Rough figures, taken from calculations and perturbed at random

| formula | space group | system | functional | remark | result |
|---|---|---|---|---|---|
| wurtzite GaN | P63mc | nearest-neighbor pair of a missing Ga atom and Ca in place of one Ga atom | approximate HSE06 | Ca_Ga–v_Ga(-4) may not be converged; Ca_Ga–v_Ga can rearrange into a lower defect | binding energy of the -4 complex -0.37 eV |
| w-AlN | - | Li in place of one Al atom paired with Si on the Al site | approximate HSE06 | - | defect-pair binding energy for Li_Al(-1) + Si_Al(+1) → Li_Al–Si_Al(0) 1.01 eV |
| bixbyite Sc2O3 | - | aluminum replacing a scandium atom next to a nitrogen atom occupying an oxygen site | approximate HSE06 | - | binding energy when E_F lies at mid-gap 0.01 eV |
| θ-Al2O3 | C2/m | first-neighbour pair formed by a single Si atom replacing Al and a single Mg atom replacing Al | approximate HSE06 | - | binding energy for E_F pinned at mid-gap 0.54 eV |
| diamond cubic Si | - | platinum atom occupying a silicon site paired with a Sb_Si substitution | approximate HSE06 | - | transition level below conduction band (0/-1) 0.06 eV |
| 4H-SiC | - | complex of Ti substituting for Si and a missing Si atom | approximate HSE06 | Ti_Si–v_Si(-1) can rearrange into a lower defect; Ti_Si–v_Si can rearrange into a lower defect; v_Si can rearrange into a lower defect | pair binding energy (Ti_Si(0) + v_Si(-1) → Ti_Si–v_Si(-1)) 0.78 eV |
| rutile TiO2 | - | P in interstitial configuration in the +5 charge state | approximate HSE06 | In r2SCAN a form with the displaced host atom further from the guest, or the host further rearranged, lies up to 0.5 eV below the lowest compact form | migration energy (along [0 0 1]) 0.93 eV |
| quartz-type GeO2 | - | W in interstitial configuration in charge state +2 | approximate HSE06 | r2SCAN's barrier changed by +0.51 eV from the smaller supercell to the larger, so it may not be converged in the cell's size; In r2SCAN a form with the displaced host atom further from the guest, or the host further rearranged, lies up to 0.1 eV below the lowest compact form | activation energy for migration (along [0 0 1]) 1.99 eV |
| wurtzite ZnO | P63mc | Cu_Zn-Ga_Zn complex | approximate HSE06 | - | energy gain upon Cu_Zn(0) + Ga_Zn(+1) → Cu_Zn–Ga_Zn(+1) 0.46 eV |
| InGaZnO4 | P2/m | gallium on the zinc site beside gallium replacing a zinc atom, an ordered alloy | approximate HSE06 | - | pair binding energy (Ga_Zn(+1) + Ga_Zn(+1) → Ga_Zn–Ga_Zn(+2)) -0.6 eV |
| HfO2 | Pca21 | F migration by the interstitial mechanism, polar orthorhombic, charge -1 | approximate r2SCAN | - | migration barrier (along [1 0 0]) 0.81 eV |
| beta-Ga2O3 | C2/m | O interstitial as a nearest neighbour of the Zr_Ga substitutional defect | approximate HSE06 | - | transition level above valence band (+2/+1) 0.81 eV |
| zinc-blende ZnS | - | Na on Zn's site next to a vacancy of Zn | approximate HSE06 | Na_Zn–v_Zn can rearrange into a lower defect | fixed-charge binding energy for Na_Zn(-1) + v_Zn(-2) → Na_Zn–v_Zn(-3) -0.53 eV |
| baddeleyite (ZrO2) | - | first-neighbour pair formed by one N atom in place of a host O atom and Ca at a site normally held by Zr | approximate HSE06 | the host may rearrange around Ca_Zr–N_O(0) | energy lowering upon pairing, Ca_Zr(-2) + N_O(+2) → Ca_Zr–N_O(0) 1.27 eV |
| zinc-blende GaAs | - | vacant Ga site paired with the Si-on-As substitution at nearest-neighbour distance | approximate HSE06 | Si_As–v_Ga(0) can rearrange into a lower defect; Si_As–v_Ga can rearrange into a lower defect | energy of the 0/-2 transition above the valence band top 0.82 eV |
| 2H-MoS2 | - | complex of an empty Mo lattice site and the Nb_Mo substitutional defect at nearest-neighbour separation | approximate HSE06 | Nb_Mo–v_Mo(-3) may not be converged | binding energy of the complex formed via Nb_Mo(-1) + v_Mo(-2) → Nb_Mo–v_Mo(-3) -0.2 eV |
| CdTe | F-43m | As substituting Te and migrating via a Te vacancy with charge +1, zinc-blende | approximate HSE06 | - | migration barrier (in all three dimensions) 1.91 eV |
| C | Fd-3m | S on C's site next to interstitial H | approximate HSE06 | - | association energy for S_C(0) + H_i(0) → S_C–H_i(0) 2.3 eV |
| Cu2O | Pn-3m | substitutional Na on the Cu site as a nearest neighbour of N substituting for O | approximate HSE06 | - | binding energy for N_O(0) + Na_Cu(0) → N_O–Na_Cu(0) 0.09 eV |
| β-Si3N4 | P63/m | first-neighbour pair formed by C occupying one N site and a single H interstitial | approximate HSE06 | - | binding energy of the pair in charge state 0 2.1 eV |
| sinoite (Si2N2O) | - | aluminum atom occupying a silicon site next to a vacancy on the oxygen site | approximate HSE06 | - | binding energy at E_F = the valence band's top 1.21 eV |
| rhombohedral perovskite LaAlO3 | - | Ca on La's site next to Hf on Al's site | approximate HSE06 | - | association energy for Ca_La(-1) + Hf_Al(+1) → Ca_La–Hf_Al(0) 0.24 eV |
| CaF2 | - | Si interstitial in charge state 0, fluorite-type | approximate HSE06 | - | activation energy for migration (in all three dimensions) 0.1 eV |
| HfZrO4 | Pc | Ga on Hf's site next to N on O's site, an ordered alloy | approximate HSE06 | Ga_Hf–N_O(-4) can rearrange into a lower defect; some electrons of Ga_Hf–N_O(-4) may be the host's own; the host may rearrange around Ga_Hf–N_O(-4) | location of ε(-2/-4) above the valence band edge 5.34 eV |
| tetragonal SrTiO3 | - | interstitial Sb atom in charge state +3 | approximate r2SCAN | At the highest saddle the closed shell isn't the lowest electronic state | long-range migration barrier (in all three dimensions) 2.22 eV |
| α-quartz SiO2 | - | substitutional Al on the Si sublattice next to C replacing a Si atom | approximate HSE06 | - | binding energy of the complex formed via Al_Si(-1) + C_Si(0) → Al_Si–C_Si(-1) 0.24 eV |
| TaC | - | W_Ta–V_Ta pair, rock-salt | approximate r2SCAN | - | hopping barrier for long-range diffusion (in all three dimensions) 4.74 eV |
| ZrSiO4 | - | +3 state of Cr atom at an interstitial site, zircon-type, unpaired electrons: 3 | approximate r2SCAN | - | migration barrier (along [0 0 1]) 1.09 eV |
| zinc-blende SiGe | F-43m | substitutional B on the Ge site in the first coordination shell of a vacant Ge site, an ordered alloy | approximate HSE06 | B_Ge–v_Ge(-2) can rearrange into a lower defect; v_Ge(-1) can rearrange into a lower defect | binding energy of the complex formed via B_Ge(-1) + v_Ge(-1) → B_Ge–v_Ge(-2) -0.07 eV |
| hafnon, HfSiO4 | - | Si substituting for Hf directly beside Si at a site normally held by Hf | approximate HSE06 | - | transition level above valence band (+2/+1) 0.68 eV |
| bulk hexagonal BN | - | substitutional O on the N site directly beside C on the B sublattice | approximate HSE06 | - | binding energy with pair and constituents neutral 1.43 eV |
| rutile SnO2 | P42/mnm | Ga_Sn-Nb_Sn pair | approximate HSE06 | - | binding energy (positive if they attract) (Fermi level at the valence band's top) -0.43 eV |